Estimates, from a fitted model

Table. ML-estimated lattice constant a [Å].
Cu4Nb11O30 (R-3m), 5.48
Cu2ZnNiO4 (Fm-3m), 4.56
HgNiO2 (P3_221), 3.36
YNi0.78Se1.2688S0.8112 (P4/nmm), 4.79
FeRbSi (P4/nmm), 4.32
Tm0.54Ti0.46Te0.98Sn (F-43m), 6.5
AuKSn (P6_3/mmc), 6.04
CrP2Ag5O8F2 (P3), 9.1